Estimates for ideal, clean interfaces

[surrogate r2SCAN+rVV10] orthorhombic Y4C5(010)/cubic CeO2(111) (remark: this method failed a lab check: work of separation): work of separation = 2.6 J/m²
[surrogate r2SCAN+rVV10] fcc Au(110)/hexagonal Ni3N(10-11): work of separation = 3.7 J/m²
[surrogate r2SCAN+rVV10] I-43m Pd16S7(110) on Fm-3m Cu(100): work of separation = 3 J/m²
[surrogate r2SCAN+rVV10] orthorhombic ZrGe2(021)/antifluorite Rh2P(110): work of separation = 2.7 J/m²
[surrogate r2SCAN+rVV10] fcc Cu(110)/tetragonal CuAlSe2(110) (remark: this method failed a lab check: work of separation): work of separation = 1.3 J/m²
[surrogate r2SCAN+rVV10] Pm-3m NbIr3(110) on I41/a CaZnF4(101) (remark: this method failed a lab check: work of separation): work of separation = 1.8 J/m²
[surrogate r2SCAN+rVV10] monoclinic Ni3Sn4(100)/CsCl-type HoHg(100): work of separation = 3.2 J/m²
[surrogate r2SCAN+rVV10] cubic Fe(111)/hexagonal NbSi2(0001): work of separation = 4.1 J/m²